Ga0.5625In0.4375P/Ga0.8125Al0.1875As heterojunction on a (001) GaAs substrate; ML-HSE06 + spin-orbit coupling (remark: this method failed a lab check); electron barrier from the first layer into the second: -0.07 eV
InP0.4375As0.5625/Sn0.09375Si0.90625 heterojunction on a (001) GaAs substrate; ML-HSE06 + spin-orbit coupling (remark: this method failed a lab check); electron barrier from the first layer into the second: 0.04 eV
Cd0.6875Zn0.3125Se/Cd0.4375Zn0.5625Te heterojunction on a (001) Zn0.375Cd0.625Se substrate; ML-HSE06 + spin-orbit coupling (remark: this method failed a lab check); electron barrier from the first layer into the second: 0.99 eV
Cd0.625Mg0.375S0.1875Se0.8125/MgS0.375Se0.3125Te0.3125 heterojunction on a (001) InP substrate; ML-HSE06 + spin-orbit coupling (remark: this method failed a lab check); electron barrier from the first layer into the second: 0.99 eV